Output of a DFT surrogate for real and hypothetical materials (not simulated directly).

| Compound | Space group | Case | Theory | Remark | Result |
|---|---|---|---|---|---|
| AgBa₈N₂ (110) | C2/m, monoclinic | - | ML-DFT (r2SCAN) | - | WF 2.30 eV |
| Bi (01-12)/monolayer phosphorene contact | - | - | ML-r2SCAN+rVV10 with HSE06 band edges | this method failed a lab check | Schottky barrier to the conduction band 0.48 eV |
| Sn₅Co₂FeMgF₂₈ | R-3, rhombohedral | - | ML-r2SCAN+U | - | electron effective mass 1.01 mₑ |
| Ca₃Gd₃In₆Te₈Pd₁₀ (121) | I4/m, tetragonal | - | ML-r2SCAN+rVV10 | - | WF 4.05 eV |
| RhPt₆La₁₂ (110) | Im-3, cubic | - | ML-DFT (r2SCAN) | - | WF 2.79 eV |
| GaIr₆Si | P4/mmm, tetragonal | Ga/Si site exchange, charge: 0 | ML-DFT (r2SCAN) | - | defect formation energy E_form of a closely spaced antisite pair -0.25 eV |
| Cd₂La₄CaZnO₁₀ | P2₁, monoclinic | - | ML-DFT (r2SCAN) | - | K_0 119 GPa |
| germanium-antimony-tellurium-selenium glass (6 at.% Ge, 39 at.% Sb, 30 at.% Te and 25 at.% Se) | - | - | ML-r2SCAN+rVV10 | a learned potential made the glass | energy of formation -0.06 eV per atom |
| RuO₂ contact on Ga₂AsSb (001) | - | - | ML-DFT (r2SCAN) | - | interfacial energy per unit area (γ_int) -1.81 J/m^2 |
| Co₃Tm₂Si₅ (001) | Ibam, orthorhombic | - | ML-DFT (r2SCAN) | - | surface energy σ 1.78 J/m^2 |
| PbHgS2 | Fd-3m | P on S's site | ML-r2SCAN+rVV10 with HSE06 band edges | further charges may be stable | (+1/0) level relative to the valence band maximum 0.30 eV |
| Zn (10-10)/monolayer Bi₂Se₃ contact | - | - | ML-r2SCAN+rVV10 | - | rigid work of separation 0.42 J/m^2 |
| P63mc BeO(11-20) on P-4m2 AlInP2(001) [zincblende (100)], fit 3 | - | - | ML-r2SCAN+rVV10 with HSE06 band edges | - | valence band offset ΔE_v (positive if lower in the substrate) -3.91 eV |
| amorphous Ge58Sc23Sr16Ti3 oxynitride with 14% N | - | - | an ML model of a learned potential | - | mass density ρ_m 3.99 g/cm³ |
| BaNbO₁₆I₅ | Cc, monoclinic | neutral point defect V_Nb, Nb-rich | ML-DFT (r2SCAN) | - | defect formation enthalpy ΔH_f 13.19 eV |
| TcCo₃Y₄Li₃NO₂ | P1, triclinic | - | ML-DFT (r2SCAN) | without LO-TO splitting | highest-frequency Γ mode without LO–TO splitting 696 1/cm |
| Sn₃GaAu₄ | Pmm2, orthorhombic | - | ML-DFT (r2SCAN) | - | bare plasma frequency ω_pl 6.99 eV |
| Ag₃KTe₂ | C2/m, monoclinic | - | ML-DFT (r2SCAN) | - | high-frequency dielectric constant ε_∞ 8.3 |
| a-Ta₀.₇Hf₀.₃O₂.₃₅/GaN interface | - | - | ML-r2SCAN with hybrid band edges | a learned potential made the glass; this method failed a lab check | conduction band offset (CBO, barrier for electrons) 1.42 eV |
| Er₂SiO₄S (001) | Cmce, orthorhombic | - | ML-DFT (r2SCAN) | 4f levels left out | ionization potential (IP) 5.86 eV |
| AlGaZnO₄ | Imma, orthorhombic | point defect Cr_Ga | an ML model of the study of a defect (r2SCAN, against HSE06's band edges) | further charges may be stable | defect formation energy (DFE) with E_F at the center of the band gap, under defect-favoring growth conditions -0.11 eV |
| In₀.₅₆₂₅Ga₀.₄₃₇₅As₀.₅Sb₀.₅/In₀.₆₈₇₅Al₀.₃₁₂₅As₀.₆₈₇₅Sb₀.₃₁₂₅, coherently strained to (001)-oriented GaSb | - | - | ML-HSE06 + spin-orbit coupling | this method failed a lab check | valence band offset ΔE_v (positive if lower in the second layer) 0.22 eV |
| Ti₁₂Al₁₀Ca₉O₄₈ | F222, orthorhombic | - | ML-DFT (r2SCAN) | - | K_0 166 GPa |
| C₁₂H₃₂Cl₂MgP₄O₆ | P-1, triclinic | - | ML-r2SCAN+rVV10 | - | effective mass of holes 17.6 mₑ |